Estimated by a model fitted to DFT

Within ML-predicted r2SCAN+rVV10, cubic MgAg(100) on a tetragonal silver gallium telluride (101) substrate (remark: this method failed a lab check: work of separation) is found to have an ideal work of separation (W_sep) of 1.28 J/m².